Neural-network predictions for possibly hypothetical materials (not calculations):

Q: What does ML-HSE06 on a learned potential's paths give for vacancy-mediated O self-diffusion in cubic LaMn3Ga4O12 [Im-3] (ion charge: -2, path: the easiest)?
A: The migration energy ΔE_m is 0.84 eV.

Task: estimate the ML-r2SCAN on a learned potential's paths result for Zr_i diffusion in orthorhombic Zr3MgIn [Cmcm] (path: the easiest).
Answer: migration energy ΔE_m 0.36 eV

Task: estimate the ML-r2SCAN on a learned potential's paths result for Si_i diffusion in orthorhombic Ta2WSi2N6 [Cmcm] (ion charge: 1, path: the easiest).
Answer: migration energy ΔE_m 1.51 eV

Task: estimate the ML-r2SCAN on a learned potential's paths result for Cu migration by the interstitial mechanism in CuPuTiSe4 [Imma] (path: the easiest).
Answer: migration energy ΔE_m 0.14 eV